Machine-learning estimates, not calculations

B on In's site next to interstitial Li in bixbyite In2O3 [Ia-3] was studied in ML-estimated DFT-HSE06, where its E$_{bind}$ (positive = bound) for E$_F$ at the CBM equals 0.59 eV. A pair made of W at the Ce position and an interstitial Li atom in fluorite ceria was studied in surrogate DFT-HSE06, where its E$_{bind}$ (positive = bound) for neutral pair from neutral constituents equals 0.63 eV. A pair made of B at the Zr position and Te at the O position in monoclinic ordered Hf$_{0.5}$Zr$_{0.5}$O$_2$ [#7] (alloy with ordered site occupancy) was studied in ML-DFT-HSE06, where its E$_{bind}$ (positive = bound) for neutral pair from neutral constituents equals 3.09 eV. A vacancy of Al next to interstitial Be in alpha-Al2O3 [R-3c] was studied in ML-estimated DFT-HSE06, where its E$_{bind}$ (positive = bound) for V$_{\mathrm{Al}}$′′ + Be$_{\mathrm{i}}^{••}$ ⇌ (V$_{\mathrm{Al}}$-Be$_{\mathrm{i}}$)$^{×}$ equals 3.87 eV. A pair made of C at the N position and Mg at the B position in c-boron nitride was studied in surrogate DFT-HSE06, where its E$_{bind}$ (positive = bound) for C$_{\mathrm{N}}^{×}$ + Mg$_{\mathrm{B}}$′ ⇌ (C$_{\mathrm{N}}$-Mg$_{\mathrm{B}}$)′ equals 0.1 eV. Within estimated DFT-HSE06, a pair made of F at the N position and Sn at the Ga position in wurtzite gallium nitride [#186] is found to have an E$_{bind}$ (positive = bound) for F$_{\mathrm{N}}^{••}$ + Sn$_{\mathrm{Ga}}^{•}$ ⇌ (F$_{\mathrm{N}}$-Sn$_{\mathrm{Ga}}$)$^{•••}$ of -1.38 eV. A pair made of Cu at the In position and La at the In position in zinc-blende indium phosphide was studied in ML-DFT-HSE06, where its E$_{bind}$ (positive = bound) for E$_F$ at midgap equals 0.13 eV. Interstitial F next to interstitial Mn in diamond-cubic Ge [Fd-3m] was studied in estimated DFT-HSE06, where its E$_{bind}$ (positive = bound) for E$_F$ at the VBM equals 0.71 eV.